Estimated by a model fitted to DFT

- WS2 (P63/mmc), Ta migration by the interstitial mechanism, bulk 2H, charge 0: ML-predicted r2SCAN long-range migration barrier 1.45 eV
- LiTaO3, Ru interstitial [+2], rhombohedral: surrogate r2SCAN migration energy 2.52 eV
- ZnS (F-43m), interstitial Al diffusion, zinc-blende, charge +1: ML-predicted HSE06 migration enthalpy 1.03 eV
- crystalline InGaZnO4, with Ga and Zn ordered in rows, interstitial Si [+2]: estimated r2SCAN migration barrier 1.28 eV
- Si2N2O, interstitial Co carrying total charge +2, orthorhombic: surrogate HSE06 long-range migration barrier 0.42 eV
- In2O3 (Ia-3), W_i in charge state +3, bixbyite: ML-predicted HSE06 rate-limiting migration barrier 1.83 eV
- zircon, ZrSiO4, interstitially diffusing As [+3]: surrogate HSE06 energy barrier for diffusion (excluding formation) 1.34 eV
- CaF2, interstitial Ga atoms in the +1 charge state, fluorite-type: ML-r2SCAN migration barrier 1.21 eV
- YF3 (Pnma), interstitial Co atom [+1], orthorhombic: ML-predicted r2SCAN migration enthalpy 1.35 eV
- Si (Fd-3m), Y on Si moving with a neighbouring V_Si [+1], diamond-cubic: ML-predicted HSE06 hopping barrier for long-range diffusion 2.85 eV
- Y2O3 (Ia-3), interstitial Hf atom carrying total charge +2, bixbyite: ML-predicted r2SCAN migration barrier 2.12 eV
- ZrO2 (P42/nmc), Mo migration by the interstitial mechanism, tetragonal, charge 0: ML-HSE06 migration energy 1.94 eV
- TiO2 (I41/amd), -6 state of Cu_Ti bound to a nearest-neighbour Ti vacancy, anatase: estimated HSE06 diffusion barrier 2.01 eV
- CoSi2, diffusing He interstitials, fluorite-type: surrogate r2SCAN energy barrier for diffusion (excluding formation) 0.33 eV
- ZnSe (F-43m), Be_Zn + V_Zn complex with charge -2, zinc-blende: ML-estimated r2SCAN hopping barrier for long-range diffusion 1.5 eV
- HfO2, -6 state of the Cd_Hf–V_Hf complex, polar orthorhombic: estimated r2SCAN migration barrier 2.36 eV
- hexagonal La2O3, Te on interstitial sites in the -2 charge state: ML-r2SCAN activation energy for migration 0.95 eV
- Hf0.5Zr0.5O2 in hafnia's polar orthorhombic form, with Hf and Zr in alternate (001) planes, interstitial Ag atoms carrying total charge 0: surrogate r2SCAN migration energy 1.2 eV
- TiC (Fm-3m), In_C with a neighbouring V_C, rock-salt: ML-predicted r2SCAN kinetic barrier to long-range diffusion 5.75 eV
- GaP (F-43m), As hopping via vacancies, zinc-blende, on P's site, paired with a vacancy of P, charge -2: estimated r2SCAN kinetic barrier to long-range diffusion 2.75 eV
- zinc-blende CdTe, Pd interstitial carrying total charge 0: ML-predicted r2SCAN diffusion barrier 0.48 eV
- BN, diffusing Co interstitials in the +1 charge state, zinc-blende: estimated r2SCAN migration barrier 1.71 eV
- InP (F-43m), Te on interstitial sites [0], zinc-blende: ML-predicted r2SCAN migration energy 0.94 eV
- SiC (F-43m), interstitial Ta atoms in charge state 0, 3C: ML-estimated r2SCAN migration enthalpy 1.59 eV